Within ML-HSE, Cs₃Sb₂Br₉ (P2₁/c, No. 14) is found to have a predicted min. direct gap (incl. SOC) of 2.53 eV.

Within ML-HSE, MgAl₂Se₄ (I4̄, No. 82) is found to have a predicted min. direct gap (incl. SOC) of 3.68 eV.

BaGa₂S₂Se₂ (Cccm, No. 66) was studied in ML-HSE, where its predicted min. direct gap (incl. SOC) equals 3.30 eV.

Within ML-HSE, CsCdSbF₆ (P3, No. 143) is found to have a predicted min. direct gap (incl. SOC) of 5.60 eV.

Within ML-HSE, AgCuHgSiS₄ (I4̄, No. 82) is found to have a predicted min. direct gap (incl. SOC) of 1.42 eV.

TlSbH₂Cl₈ (P1̄, No. 2) was studied in ML-HSE, where its predicted min. direct gap (incl. SOC) equals 3.15 eV.

Li₂₁La₄Nb₆Al₅O₃₉ (P2/c, No. 13) was studied in ML-r²SCAN, where its predicted min. direct gap (incl. SOC) equals 3.69 eV.

Within ML-r²SCAN, SiB₂O₅ (Cmmm, No. 65) is found to have a predicted min. direct gap (incl. SOC) of 6.79 eV.